Values estimated by a neural network for materials that may not exist:

| Formula | Symmetry | Functional | G [GPa] |
|---|---|---|---|
| ZrTeO5 | P21/c, #14 | ML-r²SCAN | 83 |
| ScRh2Zn | P4/mmm, #123 | ML-r²SCAN | 71 |
| V12PtAl3 | Pmmm, #47 | ML-r²SCAN | 76 |
| P2Te3O11 | P21/c, #14 | ML-r²SCAN | 26.7 |
| Nb2Cu12MoW | P-1, #2 | ML-r²SCAN | 67 |
| In6Si2PSe3 | C2/m, #12 | ML-r²SCAN | 24.9 |
| In2GeBi2 | I4/mmm | ML-r²SCAN+rVV10 | 10.1 |
| Mg4PdPt5 | Pmmm, #47 | ML-r²SCAN | 63 |